{"formula": "GaAs0.625P0.375/Ge interface, (001) orientation, at the in-plane lattice constant of Si0.75Ge0.25", "xc": "ML-HSE06+SOC", "remark": "this method failed a lab check", "electron barrier from the first layer into the second [eV]": -0.11}
{"formula": "Tb4ZnCuGe8O24", "sg": "P-1", "xc": "ML-r²SCAN and HSE06", "electronic permittivity": 3.31}